According to ML-HSE06 with spin–orbit coupling, the Ge/ZnxMg1−xSe (x = 0.75) heterojunction, (001) orientation, at the in-plane lattice constant of In0.625Ga0.375As (remark: this method failed a lab check) has a CBO (Zn0.75Mg0.25Se relative to Ge) of 0.48 eV.
According to ML-r²SCAN+rVV10, glassy Ge19Si3Se57Te21 (remark: a learned potential made the glass) has a density of 4.45 g/cm^3.
At the ML-DFT-r2SCAN level, Sc4MgAgZn2 [R-3m] shows a K0 of 74 GPa.
According to ML-DFT-r2SCAN, WIr3/ZnTe(110) has an interfacial energy of 1.70 J/m2.
At the ML-r²SCAN+rVV10 level, Pm-3m PdCu3(100) on I4/mmm Ca4Sb2O(001) (remark: this method failed a lab check) shows an ideal work of separation of 1.64 J/m2.
According to ML-DFT-r2SCAN, Cu4HfO4 [P-1] has an E_f of -1.50 eV/atom.
At the ML-r²SCAN+rVV10 with HSE06 band edges level, Pd(111) on ZnWO4(010) shows a Schottky barrier Φn of 1.12 eV.
At the ML-DFT-r2SCAN level, the (001) surface of Sr2BiSb3Mo2O12 [Cmcm] shows an ionization potential (IP) of 4.24 eV.